Estimated by a model fitted to DFT

{"formula": "hexagonal Dy(0001)/cubic TaN(100) stack", "xc": "ML-r2SCAN+rVV10", "work of separation W_sep [J/m^2]": 2.9}
{"formula": "film of Ir(001) on Ti-terminated 211 MAX-type Ti2AlN(0001)", "xc": "ML-r2SCAN+rVV10", "remark": "this method has passed no lab check, and failed one on pairs that react", "work of separation W_sep [J/m^2]": 7.3}
{"formula": "face-centered cubic Al(110)/α-CaF2(110) stack", "xc": "ML-r2SCAN+rVV10", "remark": "this method failed a lab check: work of separation", "work of separation W_sep [J/m^2]": 0.6}
{"formula": "tetragonal CuAl2(101)/cubic BaMoO3(100) stack", "xc": "ML-r2SCAN+rVV10", "work of separation W_sep [J/m^2]": 1.9}
{"formula": "trigonal SiO2(10-11)/skutterudite IrAs3(110) stack", "xc": "ML-r2SCAN+rVV10", "work of separation W_sep [J/m^2]": 1.7}
{"formula": "face-centered cubic Al(100)/hexagonal WSe2(0001) stack", "xc": "ML-r2SCAN+rVV10", "remark": "this method failed a lab check: work of separation", "work of separation W_sep [J/m^2]": 0.4}
{"formula": "tetragonal CuInSe2(110)/monoclinic BiSe2(100) stack", "xc": "ML-r2SCAN+rVV10", "work of separation W_sep [J/m^2]": 0.7}
{"formula": "P63/mmc PtSn(10-10) on Pnma IrSi(010)", "xc": "ML-r2SCAN+rVV10", "work of separation W_sep [J/m^2]": 2.2}